Properties predicted by machine learning for possibly hypothetical materials (not simulated directly)

ML-r2SCAN meta-GGA run on HfPt₃/N-terminated diamond(001) metal-semiconductor junction finished: areal energy density of the interface = 3.84 J m-2
ML-HSE06 hybrid DFT run on SrAl₂ThO₆ (#63), V_{O} (remark: further charges may be stable) finished: E(1+/0) - E_VBM = 4.22 eV
ML-r2SCAN+rVV10 run on PtMnO3 (R-3), (0001) surface finished: ionization potential (IP) = 4.73 eV
ML-r2SCAN meta-GGA run on Hf₄RhAu (#123) finished: bulk modulus K = 149 GPa